Q: What does an ML model of a dielectric-dependent hybrid with spin–orbit coupling give for K0.5Na0.5TaO3/PbSnO3 on La0.5Y0.5Al0.25Lu0.75O3(001) (remark: this method failed a lab check)?
A: The CBO (PbSnO3 relative to K0.5Na0.5TaO3) is -0.14 eV.

Q: What does ML-r²SCAN+rVV10 give for a (110) slab of Ag2 Se3 Si1 (Cmc21) (from the bulk band edges)?
A: The IP is 5.62 eV.